Estimates for ideal, clean interfaces

| formula | method | remark | ideal work of separation [J m-2] |
|---|---|---|---|
| CuAl2(211)/AuZn(110) junction | ML-predicted r²SCAN+rVV10 | - | 2.35 |
| V(110)/K(110) junction | ML-predicted r²SCAN+rVV10 | - | 0.89 |
| BeSe(111)A/hexagonal ZnS(10-10) [4H polytype] junction | ML-predicted r²SCAN+rVV10 | - | 0.72 |
| Pbcn W2C(010) on P4/mmm MnIr(101) | ML-predicted r²SCAN+rVV10 | - | 4.46 |
| ScNi2(111)/Fe2B(101) junction | ML-predicted r²SCAN+rVV10 | - | 3.92 |
| CoPt(001)/FeAs2(001) junction | ML-predicted r²SCAN+rVV10 | this method failed a lab check: work of separation | 3.46 |
| Ag3PO4(110)/CuAlTe2(110) junction | ML-predicted r²SCAN+rVV10 | - | 1.17 |
| CuAu(101)/Bi2Te3(0001) junction | ML-predicted r²SCAN+rVV10 | this method failed a lab check: work of separation | 0.77 |